Surrogate-model predictions

According to ML-estimated HSE06, a Re_Hf substitution paired with a vacant Hf site in polar orthorhombic HfO2 has a binding energy (positive if they attract) (Re_Hf(+3) + v_Hf(-4) → Re_Hf–v_Hf(-1)) of 2.84 eV.
At the ML-HSE06 level, the first-neighbour pair formed by the Ca-on-Si substitution and Si at a site normally held by C in 4H-SiC (space group P63mc) (remark: shallow levels aren't counted) shows an energy of the +4/+3 transition above the valence band top of 0.14 eV.